Values estimated by a neural network for possibly hypothetical materials.

Within ML-DFT-r2SCAN, Rh5ZnB2 [Immm] is found to have a ρλ product along the best axis of 8 ×10⁻¹⁶ Ω m².